Surrogate-model predictions

Task: estimate the ML-predicted r2SCAN+rVV10 result for Ni(111)/YAlO3(001) (orthorhombic perovskite type) (remark: this method failed a lab check: a work of adhesion's change between two substrates).
Answer: separation work 1.63 J/m²